Crystal & Space group & Functional & Estimated band gap [eV] \\
\hline
monoclinic Ni$_2$Mg$_5$Y$_4$ & P2/m & ML-r2SCAN & 0.00 \\
orthorhombic MoMgKF$_6$ & Imma & ML-r2SCAN+U & 4.13 \\